Within ML-r²SCAN, HfZrGe2O8 in I-4m2 is found to have an electron polaron binding energy Ep of 135 meV.
Within ML-r²SCAN, Ta2PtO6 in C2/c, No. 15 is found to have an electron polaron binding energy Ep of 162 meV.
Tl3AsSe2S2 in Cmcm was studied in ML-r2SCAN+rVV10 and r2SCAN, where its electron polaron binding energy Ep equals 22 meV.
TiNI in P-1 was studied in ML-r2SCAN+rVV10 and r2SCAN, where its electron polaron binding energy Ep equals 61 meV.
Within ML-r²SCAN, Hf2Au2O5 in C2, No. 5 is found to have an electron polaron binding energy Ep of 88 meV.
Within ML-r²SCAN, NbLuSr2O6 in P2_1/c, No. 14 is found to have an electron polaron binding energy Ep of 204 meV.
Within ML-r2SCAN+rVV10 and r2SCAN, In2AgPS2 in R-3m, No. 166 is found to have an electron polaron binding energy Ep of 9 meV.
Within ML-r²SCAN, Sc5Tl3O12 in Ima2, No. 46 is found to have an electron polaron binding energy Ep of 101 meV.
Within ML-r²SCAN, Ca2B2Se5 in C2/c, No. 15 is found to have an electron polaron binding energy Ep of 65 meV.
Sr2ZnZrS5 in Cmc21 was studied in ML-r²SCAN, where its electron polaron binding energy Ep equals 74 meV.
ordered Sr0.25Ca0.75S in P6_3/mmc, No. 194 was studied in ML-r2SCAN+rVV10 and r2SCAN, where its electron polaron binding energy Ep equals 75 meV.
CdAgAsO4 in I-4, No. 82 was studied in ML-r²SCAN, where its electron polaron binding energy Ep equals 75 meV.
Within ML-r²SCAN, Al2ScN3 in Cc, No. 9 is found to have an electron polaron binding energy Ep of 116 meV.
Within ML-r²SCAN, InSiAgS4 in P-42c, No. 112 is found to have an electron polaron binding energy Ep of 26 meV.
Within ML-r2SCAN+rVV10 and r2SCAN, Ca3Ac2O6 in R-3c, No. 167 is found to have an electron polaron binding energy Ep of 156 meV.